Machine-learning estimates, not calculations

| Crystal | Symmetry | Case | Method | Result |
|---|---|---|---|---|
| ZrO2 | P21/c | migration of interstitial Zn, monoclinic, charge 0 | ML-HSE06 | long-range migration barrier 2.17 eV |
| Si3N4 | P63/m | Ga migration by the vacancy mechanism, β-phase, on N's site, paired with a vacancy of N, charge +1 | ML-predicted r2SCAN | migration barrier 4.48 eV |
| Ni | Fm-3m | Br on the Ni site paired with a Ni vacancy, fcc | ML-r2SCAN | long-range migration barrier 1.21 eV |
| ZnS | F-43m | interstitial Al atoms with charge +3, zinc-blende | surrogate r2SCAN | energy barrier for diffusion (excluding formation) 1.62 eV |
| GaAs | F-43m | P_As with a neighbouring V_As in the -2 charge state, zinc-blende | ML-r2SCAN | migration energy 2.53 eV |
| Si | Fd-3m | vacancy-mediated Bi_Si (V_Si partner) in charge state -2, diamond-cubic | ML-HSE06 | migration barrier 1.85 eV |
| SiC | F-43m | substitutional Ru on the Si sublattice diffusing with a Si vacancy carrying total charge 0, 3C | ML-estimated HSE06 | activation energy for migration 5.12 eV |
| zinc-blende GaP | - | interstitial Be atom in charge state +2 | estimated r2SCAN | migration energy 0.82 eV |
| orthorhombic NiSi | - | Ag on Si moving with a neighbouring V_Si | ML-predicted r2SCAN | long-range migration barrier 1.78 eV |
| Y2O3 | Ia-3 | -1 state of N(i), bixbyite | ML-predicted r2SCAN | migration barrier 1.63 eV |
| CdTe | F-43m | C migration by the interstitial mechanism, zinc-blende, charge +2 | ML-r2SCAN | migration energy 0.79 eV |
| BeO | - | interstitial Mo carrying total charge +2, wurtzite | ML-estimated r2SCAN | hopping barrier for long-range diffusion 2.09 eV |